Surrogate-model predictions

Compound; Method; Remark; Result
Ba3V2O8(0001)/Er2O2Se(0001) interface; ML-r²SCAN+rVV10; -; separation work 0.5 J/m2
Ru5Si3(100)/Sr2Si(001) interface; ML-r²SCAN+rVV10; this method failed a lab check: work of separation; separation work 2.54 J/m2
hexagonal YSi2(10-10)/Sr2NBr(0001) interface; ML-r²SCAN+rVV10; this method failed a lab check: work of separation; separation work 0.28 J/m2
TiSe2(0001)/MgTa2O6(100) interface; ML-r²SCAN+rVV10; this method failed a lab check: work of separation; separation work 0.26 J/m2
Fm-3m TiN(100) on Pm-3m ScPt(110); ML-r²SCAN+rVV10; -; separation work 1.73 J/m2
I4/mmm ZrH2(112) on I41/amd Sn(100); ML-r²SCAN+rVV10; -; separation work 1.89 J/m2
Ba2Bi2O5(100)/FeAs2(001) interface; ML-r²SCAN+rVV10; -; separation work 1.02 J/m2
Pm-3m NbRh3(110) on P6/mmm NbAu2(10-11); ML-r²SCAN+rVV10; -; separation work 3.98 J/m2
YP(100)/CuAl2(110) interface; ML-r²SCAN+rVV10; -; separation work 1.56 J/m2
Si3Ge(110) [diamond structure (100)]/KZnF3(100) interface; ML-r²SCAN+rVV10; -; separation work 1.12 J/m2
Pb(001)/N-terminated Ti3AlN(111); ML-r²SCAN+rVV10; this method has passed no lab check, and failed one on pairs that react; ideal work of separation (W_sep) 1.18 J/m2
Ca(100)/Mg(0001) interface; ML-r²SCAN+rVV10; -; separation work 1.13 J/m2
BeTe(110)/LaOBr(001) interface; ML-r²SCAN+rVV10; -; separation work 0.15 J/m2
AgAlS2(101)/AlP(110) interface; ML-r²SCAN+rVV10; -; separation work 0.87 J/m2
HgIn(01-12)/Sr3SiO(100) interface; ML-r²SCAN+rVV10; this method failed a lab check: work of separation; separation work 1.42 J/m2
Er(10-10)/HgIn(10-14) interface; ML-r²SCAN+rVV10; -; separation work 2.52 J/m2
CaGe2O5(010)/NaHoS2(0001) interface; ML-r²SCAN+rVV10; -; separation work 0.5 J/m2
Au(001)/HfC(110); ML-r²SCAN+rVV10; this method has passed no lab check, and failed one on pairs that react; ideal work of separation (W_sep) 3.14 J/m2
Pbcm CaNb2O4(010) on Fddd Ag2SO4(001); ML-r²SCAN+rVV10; -; separation work 1.41 J/m2
Pt(111)/Co2MnSi(111) interface; ML-r²SCAN+rVV10; -; separation work 4.84 J/m2
hexagonal YSi2(10-11)/InSe(0001) [P63/mmc] interface; ML-r²SCAN+rVV10; this method failed a lab check: work of separation; separation work 0.33 J/m2
LaMg3(111)/TiO2(101) [P42/mnm] interface; ML-r²SCAN+rVV10; this method failed a lab check: work of separation; separation work 2.18 J/m2
La2BiO2(103)/ZnSe(110) interface; ML-r²SCAN+rVV10; this method failed a lab check: work of separation; separation work 0.65 J/m2
Ta(110)/Zr-terminated ZrB2(0001); ML-r²SCAN+rVV10; this method has passed no lab check, and failed one on pairs that react; ideal work of separation (W_sep) 4.6 J/m2